Surrogate-model predictions

At the ML-estimated HSE06 level, the Mo–C complex (MoIn–CIn) in bixbyite In$_2$O$_3$ (remark: shallow levels aren't counted) shows an ε(+2/+1) − E$_v$ of 2.42 eV.
According to estimated HSE06, Ga on La's site next to interstitial Li in rhombohedral LaAlO3 in R-3c has a binding energy (Ga$_{\mathrm{La}}^{0}$ + Li$_{\mathrm{i}}^{+1}$ → (Ga$_{\mathrm{La}}$-Li$_{\mathrm{i}}$)$^{+1}$, energy released on pairing) of 0.53 eV.
According to estimated HSE06, the complex formed by the vanadium interstitial and a La substitutional on Ca in fluorite CaF$_2$ has a binding energy (La$_{\mathrm{Ca}}^{0}$ + vanadium$_{\mathrm{i}}^{-1}$ + e⁻ → (La$_{\mathrm{Ca}}$-vanadium$_{\mathrm{i}}$)$^{-2}$, energy released on pairing) of 0.8 eV.
According to surrogate HSE06, the S–C complex (SO–CZr) in ordered Hf$_{0.5}$Zr$_{0.5}$O$_2$ in Pc, No. 7 (chemically ordered alloy) (remark: shallow levels aren't counted) has an ε(0/-2) − E$_v$ of 4.53 eV.
According to ML-predicted HSE06, the Li–Pd complex (Li$_{\mathrm{i}}$–Pd$_{\mathrm{C}}$) in 3C-SiC has a binding energy (Fermi level at the valence band maximum, energy released on pairing) of -0.44 eV.
According to ML-predicted HSE06, Si on Zr's site next to interstitial vanadium (V, which isn't a vacancy) in monoclinic ZrO2 in P21/c (remark: shallow levels aren't counted) has an ε(+2/+1) − E$_v$ of 3.19 eV.
At the ML-predicted HSE06 level, the Zn–Hf complex (ZnSi–HfSi) in beta-Si$_3$N$_4$ (remark: shallow levels aren't counted) shows an ε(0/-1) − E$_v$ of 0.81 eV.
According to surrogate HSE06, Zr on Sc's site next to interstitial vanadium (V, which isn't a vacancy) in cubic Sc2O3 in Ia-3 has a binding energy (neutral defects, energy released on pairing) of 0.82 eV.
According to estimated HSE06, the Cr–Cd complex (Cr$_{\mathrm{i}}$–Cd$_{\mathrm{Si}}$) in Si-I has a binding energy (Cd$_{\mathrm{Si}}^{-2}$ + Cr$_{\mathrm{i}}^{+1}$ → (Cd$_{\mathrm{Si}}$-Cr$_{\mathrm{i}}$)$^{-1}$, energy released on pairing) of 1.22 eV.
According to ML-estimated HSE06, the Mg–B complex (MgHf–BHf) in monoclinic HfO$_2$ in P2$_1$/c, No. 14 has a binding energy (neutral defects, energy released on pairing) of 1.37 eV.
According to surrogate HSE06, the Co–Al complex (Co$_{\mathrm{i}}$–Al$_{\mathrm{Ti}}$) in anatase (TiO$_2$) (remark: shallow levels aren't counted) has an E$_c$ − ε(+3/+2) of 3.08 eV.
At the ML-r2SCAN level, N$_{\mathrm{i}}$ diffusion in rocksalt MgO (triply positive) shows a migration barrier of 1.42 eV.
At the ML-predicted HSE06 level, the F–Si complex (F$_{\mathrm{i}}$–Si$_{\mathrm{Sn}}$) in rutile SnO$_2$ shows a binding energy (Si$_{\mathrm{Sn}}^{0}$ + F$_{\mathrm{i}}^{-1}$ → (Si$_{\mathrm{Sn}}$-F$_{\mathrm{i}}$)$^{-1}$, energy released on pairing) of 0.21 eV.
According to ML-HSE06, K on Zn's site next to Na on Zn's site in B4 ZnO (remark: shallow levels aren't counted) has an ε(0/-2) − E$_v$ of 0.79 eV.
At the ML-estimated HSE06 level, Fe on Be's site next to S on O's site in wurtzite BeO in P63mc shows a binding energy (Fermi level at the valence band maximum, energy released on pairing) of -1.15 eV.
According to estimated HSE06, the O–Y complex (O$_{\mathrm{i}}$–Y$_{\mathrm{Ga}}$) in wurtzite GaN in P6$_3$mc, No. 186 has a binding energy (Y$_{\mathrm{Ga}}^{0}$ + O$_{\mathrm{i}}^{-2}$ → (Y$_{\mathrm{Ga}}$-O$_{\mathrm{i}}$)$^{-2}$, energy released on pairing) of 0.87 eV.
At the ML-estimated HSE06 level, F on O's site next to W on Ga's site in InGaZnO4 in P2/m (an ordered alloy) shows a binding energy (F$_{\mathrm{O}}^{+1}$ + W$_{\mathrm{Ga}}^{+2}$ → (F$_{\mathrm{O}}$-W$_{\mathrm{Ga}}$)$^{+3}$, energy released on pairing) of -0.73 eV.
According to estimated HSE06, the F–B complex (F$_{\mathrm{i}}$–B$_{\mathrm{C}}$) in C in Fd-3m, No. 227 has a binding energy (Fermi level in the middle of the gap, energy released on pairing) of -1.4 eV.
According to surrogate HSE06, C$_{\mathrm{i}}$ diffusion in zincblende BAs (doubly positive) has a migration barrier of 1.25 eV.
According to surrogate HSE06, the Ti–Cl complex (TiZn–ClS) in zincblende ZnS in F-43m, No. 216 has a binding energy (Cl$_{\mathrm{S}}^{+1}$ + Ti$_{\mathrm{Zn}}^{0}$ → (Cl$_{\mathrm{S}}$-Ti$_{\mathrm{Zn}}$)$^{+1}$, energy released on pairing) of 0.4 eV.
According to estimated HSE06, the N–Fe complex (N$_{\mathrm{i}}$–Fe$_{\mathrm{i}}$) in alpha-quartz GeO$_2$ in P3$_1$21, No. 152 has a binding energy (Fe$_{\mathrm{i}}^{+1}$ + N$_{\mathrm{i}}^{-1}$ → (Fe$_{\mathrm{i}}$-N$_{\mathrm{i}}$)$^{0}$, energy released on pairing) of 2.31 eV.
According to ML-estimated HSE06, the vacancy–W complex (VGe–WGe) in diamond-cubic Ge (remark: shallow levels aren't counted) has an E$_c$ − ε(-1/-2) of 0.29 eV.
According to ML-predicted HSE06, Ga migration by the interstitial mechanism in LiTaO3 in R3c (rhombohedral, charge +1) has a migration barrier of 0.94 eV.
At the ML-predicted HSE06 level, the Na–Al complex (NaZn–AlZn) in ZnTe in F-43m, No. 216 shows a binding energy (Al$_{\mathrm{Zn}}^{+1}$ + Na$_{\mathrm{Zn}}^{-1}$ → (Al$_{\mathrm{Zn}}$-Na$_{\mathrm{Zn}}$)$^{0}$, energy released on pairing) of 0.39 eV.
According to ML-predicted HSE06, the Zr–Re complex (ZrGa–ReGa) in β-Ga$_2$O$_3$ has a binding energy (Re$_{\mathrm{Ga}}^{+2}$ + Zr$_{\mathrm{Ga}}^{+1}$ → (Re$_{\mathrm{Ga}}$-Zr$_{\mathrm{Ga}}$)$^{+3}$, energy released on pairing) of -0.63 eV.
According to ML-estimated HSE06, the Te–O complex (TeO–OSi) in alpha-quartz SiO$_2$ (remark: shallow levels aren't counted) has an ε(-1/-2) − E$_v$ of 5.78 eV.
According to ML-estimated r2SCAN, Pt migration by the interstitial mechanism in ZnSe in F-43m (zinc-blende, charge 0) has a migration barrier of 0.72 eV.
At the ML-estimated HSE06 level, the Ti–Nb complex (TiAl–NbAl) in theta-Al$_2$O$_3$ shows a binding energy (Nb$_{\mathrm{Al}}^{+2}$ + Ti$_{\mathrm{Al}}^{+1}$ → (Nb$_{\mathrm{Al}}$-Ti$_{\mathrm{Al}}$)$^{+3}$, energy released on pairing) of -0.89 eV.
According to ML-estimated HSE06, the Mn–Ga complex (MnAl–GaAl) in wurtzite AlN in P6$_3$mc, No. 186 has a binding energy (Ga$_{\mathrm{Al}}^{0}$ + Mn$_{\mathrm{Al}}^{+2}$ → (Ga$_{\mathrm{Al}}$-Mn$_{\mathrm{Al}}$)$^{+2}$, energy released on pairing) of -0.01 eV.
At the surrogate HSE06 level, Ag on Sn's site next to Ga on Sn's site in α-SnO in P4/nmm shows a binding energy (Ag$_{\mathrm{Sn}}^{-1}$ + Ga$_{\mathrm{Sn}}^{0}$ → (Ag$_{\mathrm{Sn}}$-Ga$_{\mathrm{Sn}}$)$^{-1}$, energy released on pairing) of 0.13 eV.
According to ML-HSE06, Na on Ga's site next to interstitial vanadium (V, which isn't a vacancy) in CuAu-I ordered InGaAs2 in P-4m2 (an ordered alloy) has a binding energy (Fermi level in the middle of the gap, energy released on pairing) of 1.77 eV.
At the ML-predicted HSE06 level, the vacancy–Hf complex (VMo–HfMo) in 2H-MoS$_2$ in P6$_3$/mmc, No. 194 shows a binding energy (Hf$_{\mathrm{Mo}}^{-2}$ + V$_{\mathrm{Mo}}^{-1}$ → (Hf$_{\mathrm{Mo}}$-V$_{\mathrm{Mo}}$)$^{-3}$, energy released on pairing) of 0.18 eV.